At the ML-r2SCAN with HSE06 band edges level, a lithium substitutional on calcium (Li_Ca) in SrCa4Cu2N4 (strontium calcium copper nitride) [P4/ncc] (remark: further charges may be stable) shows an E(-/0) - E_VBM of 0.31 eV. At the ML-DFT (r2SCAN) level, Al7Nb3O18 (aluminum niobium oxide) [C2/m] shows an effective mass (holes) of 5.3 mₑ. At the ML-DFT (r2SCAN) level, LaRh3Si2 (lanthanum rhodium silicide) [Imma] shows a bulk resistivity at room temperature of 18.4 micro-ohm cm. At the ML-DFT (r2SCAN) level, amorphous Sb51Ta32Ti17 oxide (remark: a learned potential made the glass) shows a per-atom formation energy of -2.29 eV atom⁻¹.